At the ML-DFT (r2SCAN) level, Al5 Pd2 Ru1 Zn4 in C222 shows an intrinsic resistivity at 300 K of 17.5 μΩ cm.